Machine-learning estimates, not calculations

We ran surrogate HSE06 on the Oᵢ–C_O center in corundum (aluminum oxide) and found that its pair binding energy (C_O[−] + Oᵢ[−] -> (C_O–Oᵢ)[2−], energy released on pairing) is 1.51 eV.
When the N_O–Cu_Hf center in monoclinic hafnia is calculated with ML-predicted HSE06, the pair binding energy (neutral defects, energy released on pairing) is 3.43 eV.
When interstitial Co next to interstitial H in 4H-SiC [P63mc] is calculated with ML-estimated HSE06, the pair binding energy (Fermi energy at mid-gap, energy released on pairing) is 0.84 eV.